ML-r2SCAN predicts that Cs3BiSe4 [P21/c] has a predicted band gap of 1.49 eV. ML-HSE06 predicts that a H interstitial defect in NbBiCa₂O₆ [Cmc2₁] (remark: further charges may be stable) has an acceptor ionization energy (0/1-) of 3.38 eV. ML-r2SCAN+rVV10 predicts that CaSnF6 [C2/m] has a formation enthalpy of -3.34 eV/atom. an ML model of a dielectric-dependent hybrid + spin-orbit coupling gives the SrSnO₃/K₀.₅Ag₀.₅Ta₀.₇₅Sb₀.₂₅O₃ heterojunction grown on SrTiO₃(001) (remark: this method failed a lab check) a conduction band offset (K₀.₅Ag₀.₅Ta₀.₇₅Sb₀.₂₅O₃ relative to SrSnO₃) of -0.23 eV. ML-r2SCAN with HSE06's shift predicts that melt-quenched amorphous Al₀.₆₉Si₀.₂₂Ti₀.₀₉O₁.₆₅₅ (remark: a learned potential made the glass; this method failed a lab check) has a predicted Tauc gap of 4.37 eV. ML-PBEsol predicts that SnMnTi₆O (010) [Pmn2₁] has a γ_surf of 1.96 J m-2. ML-r2SCAN gives Cr3NbPt2 [Fmm2] a formation enthalpy of -0.29 eV/atom. ML-r2SCAN+rVV10 predicts that K23Cd15Zn6S9 [P-4m2] has a predicted band gap of 0.00 eV. ML-HSE06 + spin-orbit coupling gives the In₀.₈₁₂₅Ga₀.₁₈₇₅P/In₀.₃₁₂₅Al₀.₆₈₇₅As₀.₅Sb₀.₅ heterojunction grown on Al₀.₁₈₇₅In₀.₈₁₂₅As(001) (remark: this method failed a lab check) a valence band offset (In₀.₈₁₂₅Ga₀.₁₈₇₅P relative to In₀.₃₁₂₅Al₀.₆₈₇₅As₀.₅Sb₀.₅) of -0.36 eV. ML-r2SCAN gives melt-quenched amorphous Ta₀.₆₄Nb₀.₂₆Sc₀.₁O₂.₄ (remark: a learned potential made the glass) a static relative permittivity of 19.6. ML-r2SCAN with hybrid band edges predicts that the a-Er₀.₇Al₀.₃O₀.₉₁N₀.₃₉–GaN interface (remark: a learned potential made the glass; this method failed a lab check; 4f levels left out) has a conduction band offset (Er₀.₇Al₀.₃O₀.₉₁N₀.₃₉ minus GaN) of 1.18 eV. ML-r2SCAN+rVV10 predicts that the Mg(0001)/Si-terminated A15-type V₃Si(111) interface (remark: this method failed a lab check) has an interfacial cleavage energy of 2.11 J m-2. ML-r2SCAN+rVV10 with HSE06 band edges gives substitutional Fe on the Sn site in SnCdP₂ [I4̄2d] (remark: further charges may be stable) an acceptor ionization energy (0/1-) of 0.33 eV. an ML model of the study of a defect (r2SCAN+rVV10, against HSE06's band edges) gives a Br interstitial defect in Pd₃Sn₅CuCoTi₃Zr₂ [P1] (remark: further charges may be stable) a defect formation energy (DFE) with E_F at the center of the band gap, under defect-favoring growth conditions of 3.15 eV. ML-r2SCAN gives Ta₄SrO₈ [R3m] a rigidity modulus of 91 GPa. ML-r2SCAN predicts that NbO₂Br [P4/n] has a bulk modulus K of 30.1 GPa. ML-r2SCAN+rVV10 predicts that InS [P6₃mc] (temperature: 300) has an average lattice thermal conductivity κ_L at room temperature without isotope scattering (Boltzmann transport equation, r2SCAN) of 11.6 W m⁻¹ K⁻¹. ML-r2SCAN gives the Ga_Ni–Ni_Ga double antisite in Ga₇Ni₈Ge [R3] (charge: 0) a defect formation energy E_form of a closely spaced antisite pair of 1.34 eV. ML-r2SCAN predicts that Sc₅O₂ [C2/m] has a formation enthalpy of -1.79 eV/atom. ML-r2SCAN gives BaAc6MoO13 [Pnma] (remark: without LO-TO splitting) a highest optical phonon frequency at Γ of 719 cm-1. ML-r2SCAN+U and HSE06 gives MnCoP₂O₇ [P1] a static dielectric constant ε_0 of 9.5. ML-HSE06 + spin-orbit coupling gives the ZnTe/MgTe heterojunction grown on Zn₀.₅₆₂₅Cd₀.₄₃₇₅Te(001) (remark: this method failed a lab check) a conduction band offset (MgTe relative to ZnTe) of 0.44 eV. ML-HSE06 gives CaSiO₃ (210) [Pnma] (from the bulk band edges) a valence band maximum below the vacuum level of 7.30 eV. ML-PBEsol predicts that Ru₂Pd₃TiYb₃ [I4̄m2] has a room-temperature resistivity of 27.5 uOhm cm. ML-r2SCAN gives B₈F (112̄0) [R3m] a γ_surf of 2.21 J m-2. ML-r2SCAN gives ScHf₂O₈As [I4̄2m] a conduction-band effective mass of 1.40 m_0. ML-r2SCAN+rVV10 predicts that a-Bi₀.₈₄Sn₀.₁₆ (remark: a learned potential made the glass) has a ΔE_f of 0.06 eV/atom. ML-HSE06 + spin-orbit coupling gives the Hg₀.₀₆₂₅Mg₀.₉₃₇₅Se/AlAs heterojunction grown on ZnTe(110) (remark: this method failed a lab check) a valence band offset (Hg₀.₀₆₂₅Mg₀.₉₃₇₅Se relative to AlAs) of -1.43 eV. ML-r2SCAN predicts that CaC₅H₂O₄N₂·H₂O [P2₁/c] (remark: without LO-TO splitting) has a highest optical phonon frequency at Γ of 3568 cm-1. ML-r2SCAN+rVV10 with HSE06 band edges gives a film of RuO₂(110) [P4₂/mnm] on KH(100) [Fm3̄m], fit 2 (remark: this method failed a lab check) an n-type Schottky barrier of 2.96 eV. ML-PBEsol predicts that AlHf₃C₂ [P6₃/mmc] has a bulk modulus K of 165 GPa. ML-r2SCAN gives Na5Al6Ge6Se6 [P212121] a predicted band gap of 0.62 eV.